Rough figures, taken from calculations and perturbed at random

According to approximate HSE06, migration of interstitial indium in HfO2 in Pca21 (polar orthorhombic, charge +3) (remark: r2SCAN's barrier changed by +0.53 eV from the smaller supercell to the larger, so it may not be converged in the cell's size) has a long-range migration barrier (along [0 0 1]) of 2.02 eV.